# Machine-learning estimates for known or invented materials

Q: What does ML-DFT (r2SCAN) give for the VH₂/AlN (000-1) interface?
A: The interfacial energy is 1.62 J m⁻².

Q: What does ML-DFT (r2SCAN) give for the WIr/diamond (001) interface?
A: The interfacial energy is 4.24 J m⁻².

Task: estimate the ML-DFT (r2SCAN) result for the RuO₂/ZnS (001) interface.
Answer: interfacial energy 0.27 J m⁻²

Task: estimate the ML-DFT (r2SCAN) result for the Ni₂Si/InGaP₂ (001) interface.
Answer: interfacial energy 1.23 J m⁻²

Q: What does ML-DFT (r2SCAN) give for the AuCu₃/ZnTe (110) interface?
A: The interfacial energy is 0.96 J m⁻².

Task: estimate the ML-DFT (r2SCAN) result for the Ti₃SiC₂/In₂AsP (110) interface.
Answer: interfacial energy -0.80 J m⁻²

Task: estimate the ML-DFT (r2SCAN) result for the Zr₃Au/6H-SiC (0001) interface.
Answer: interfacial energy 1.08 J m⁻²

Q: What does ML-DFT (r2SCAN) give for NbO on ZnS(001)?
A: The interfacial energy is -1.00 J m⁻².